These notes report only estimates from a machine-learned model of what the named methods would give, not calculations or measurements. Some random noise has been added.

At the ML-predicted HSE06 level, the pair dissociation energy (energy needed to split the neutral pair into isolated neutral defects) for S substituting for O with a single Nb atom replacing Zr as its nearest neighbour in monoclinic ZrO2 is about -0.20 eV.
Using ML-predicted HSE06, we find that the incremental interstitial binding energy for the complex formed when one N atom in an interstitial position joins the dopant-decorated vacancy Mg4V in germanium (remark: all defects neutral) is 4.7 eV.
The ML-predicted r2SCAN data give the segregation energy for Pd at an interstitial site in the interfacial region of Ni3Sb (relaxed from COD 1537947)/Si(001) (remark: an idealized interface) as -1.5 eV.
The ML-predicted r2SCAN prediction for the work of separation after relaxation of Ni(001) on RuO2(110) (rutile structure) with 7.7 Ti atoms per square nanometre trapped beneath the film (remark: not checked against measurements) is 2.38 J/m2.
The ML-predicted r2SCAN+rVV10 prediction for the relaxed work of adhesion of NiSi(011) (MnP structure) coated with Bi(0001), with a sheet density of 8.3e14 S atoms per cm² at the boundary (remark: this method has passed no lab check, and failed one on pairs that react) is about 0.56 J/m2.
